| formula | symmetry | case | theory | remark | result |
|---|---|---|---|---|---|
| amorphous Se-Te-Ge-Nb (31 at.% Te, 16 at.% Ge and 15 at.% Nb, balance Se) | - | - | ML-r²SCAN+rVV10 | a learned potential made the glass | E_form -0.25 eV/atom |
| FeIr3 | Pmmm | (122) surface | an ML model of the study of adsorption in HSE06 (starting from r²SCAN's structures) | - | CO adsorption energy (HSE06) -2.21 eV |
| AgNpH₂Cl₈ | #2 | - | ML-r²SCAN+rVV10 | - | average electron effective mass 12.5 m_0 |
| amorphous Al-P-O (cation ratio Al:P = 82:18) | - | - | ML-r²SCAN with HSE06's shift | a learned potential made the glass; this method failed a lab check | estimated Eg (Tauc) 6.11 eV |
| Gd4Zr11O21 | P-1 | (010) surface | ML-DFT (PBEsol) | - | work function 2.75 eV |
| Au(001) on BaO-terminated cubic perovskite-structured BaTiO₃(001) | - | - | ML-r²SCAN+rVV10 with HSE06 band edges | - | Schottky barrier to the conduction band 2.46 eV |
| WO₂ | #160 | O–W antisite pair, charge: 0 | ML-r²SCAN+rVV10 | - | formation energy of a close antisite pair 12.08 eV |
| Ba₃Sr₂Hf₁₀O₂₅ | #62 | - | ML-HSE06 with spin-orbit coupling where it matters, over all directions | - | average electron effective mass 1.08 m_0 |
| film of P6/mmm NbAu₂(11-20) on P-4m2 AlInP₂(112) [zincblende (110)] | - | - | ML-r²SCAN+rVV10 with HSE06 band edges | this method failed a lab check | Schottky barrier to the conduction band 0.94 eV |
| Ca₄InAg₄Pt₄ | #12 | - | ML-r2SCAN meta-GGA | - | shear modulus 28.9 GPa |
| ScRh/β-Ga₂O₃(-201) Schottky junction | - | - | ML-r²SCAN with HSE06 band edges | this method failed a lab check | Schottky barrier to the conduction band -0.27 eV |
| PuTa₁₄Zn₂Si₄ | #42 | - | ML-r2SCAN meta-GGA | - | plasma frequency 2.13 eV |